Properties predicted by machine learning for possibly hypothetical materials (not calculations).

We ran ML-r²SCAN+rVV10 on W₂ScY₆O₁₃Cl₅(102̄) surface (space group P1̄) and found that its surface energy per unit area is 0.94 J m⁻².
When the (12̄0) facet of potassium gadolinium yttrium chloride K₂Gd₃YCl₈ (space group P1̄) is calculated with ML-r²SCAN+D4, the surface energy per unit area is 0.28 J m⁻².